# Values estimated by a neural network for materials that may not exist (not first-principles results)

| Crystal | Symmetry | Case | Method | Remark | Result |
|---|---|---|---|---|---|
| PtSe2 monolayer/NbS2 interface | - | - | ML-r2SCAN+rVV10 | - | ideal work of separation (unrelaxed) 0.32 J/m^2 |
| Sc2NpO6 (scandium neptunium oxide) | P42/mnm | (201) surface plane | ML-r2SCAN | - | IP 5.87 eV |
| crystalline Ir3Zr/ZrO2 gate stack | - | - | ML-r2SCAN | a learned potential made the glass; this method failed a lab check | effective metal work function 4.37 eV |
| Ba3Te2O9 | P63/mmc | point defect K(Ba) | an ML model of the study of a defect (r2SCAN, against HSE06's band edges, with one trapped carrier's self-interaction removed) | further charges may be stable | defect formation energy at mid-gap under the most favorable growth conditions 0.41 eV |
| NbPt2 on c-BN(110) | - | - | ML-r2SCAN with HSE06 band edges | this method failed a lab check | n-type SBH 3.14 eV |
| intermetallic V4La5Pt2 | C2/m | - | ML-r2SCAN | - | plasma frequency 1.76 eV |
| Ru alloyed with Mg (T = 800 K) | - | - | ML-r2SCAN | - | free energy of solute segregation to grain boundaries -0.56 eV |
| P63/mmc LaSeF(10-10) on Fd-3m Ge(100) | - | - | ML-r2SCAN+rVV10 with HSE06 band edges | - | valence band offset of LaSeF with respect to Ge -1.82 eV |